Machine-learning estimates, not calculations

With surrogate HSE06, we obtain for the Ge monovacancy adjacent to the Bi_Ge substitutional defect in Ge-I a fixed-charge binding energy (q = -2) of 1.64 eV.